Ca2TaN3 (C2/c)
functional: ML-DFT-r2SCAN
bulk modulus K: 99 GPa

Ti7RuSi8O28 (P1)
functional: ML-r²SCAN+U
bulk modulus K: 166 GPa

Zr2GeInSe2 (P-4m2)
functional: ML-DFT-r2SCAN
bulk modulus K: 102 GPa

Sr4As2O (I4/mmm)
functional: ML-r²SCAN+rVV10
bulk modulus K: 53 GPa